Estimates for ideal, clean interfaces

RhSi(001)/Mg(0001) interface | ML-predicted r2SCAN+rVV10 (remark: this method has passed no lab check, and failed one on pairs that react) | work of separation: 2.15 J/m²
PdGe(111) (Pnma)/Ho(10-11) (P63/mmc) stack | ML-predicted r2SCAN+rVV10 | work of separation: 3.6 J/m²
Pm-3m YAg(110) on Pnnm Ti2Se(100) | ML-predicted r2SCAN+rVV10 | work of separation: 2.25 J/m²
Cu(100) (Fm-3m)/V3B4(001) (Immm) stack | ML-predicted r2SCAN+rVV10 | work of separation: 3.57 J/m²
Ti-terminated Ti2AlC(0001)/In(101) interface | ML-predicted r2SCAN+rVV10 (remark: this method has passed no lab check, and failed one on pairs that react) | work of separation: 3.16 J/m²
Mo-terminated SrMoO3(001)/Ni(111) interface | ML-predicted r2SCAN+rVV10 (remark: this method has passed no lab check, and failed one on pairs that react) | work of separation: 2.48 J/m²
Ta5B6(010) (Cmmm)/ErMg(110) (Pm-3m) stack | ML-predicted r2SCAN+rVV10 | work of separation: 3.72 J/m²
TbHg(111) (Pm-3m)/CaCO3(0001) (R-3c) stack | ML-predicted r2SCAN+rVV10 (remark: this method failed a lab check: work of separation) | work of separation: 1.3 J/m²
GaN(110) (F-43m)/RuSi(100) (P213) stack | ML-predicted r2SCAN+rVV10 | work of separation: 2.03 J/m²
TbAs(100) (Fm-3m)/Hf3Te2(001) (I4/mmm) stack | ML-predicted r2SCAN+rVV10 | work of separation: 0.44 J/m²
Pm-3m FeCo(110) on Pmn21 AgCu2PS4(010) | ML-predicted r2SCAN+rVV10 (remark: this method failed a lab check: work of separation) | work of separation: 1.95 J/m²
V2AlC(0001) (P63/mmc)/TiPtSn(110) (F-43m) stack | ML-predicted r2SCAN+rVV10 (remark: this method failed a lab check: work of separation) | work of separation: 4.09 J/m²
TaMoN(001) (P4/nmm)/SrPd5(10-10) (P6/mmm) stack | ML-predicted r2SCAN+rVV10 | work of separation: 2.42 J/m²
FeAl6(100) (Cmcm)/In(110) (I4/mmm) stack | ML-predicted r2SCAN+rVV10 | work of separation: 1.25 J/m²
Hf5Si3(10-11) (P63/mcm)/Al(110) (Fm-3m) stack | ML-predicted r2SCAN+rVV10 | work of separation: 3.03 J/m²
Er(0001) (P63/mmc)/Mo(110) (Im-3m) stack | ML-predicted r2SCAN+rVV10 | work of separation: 3.63 J/m²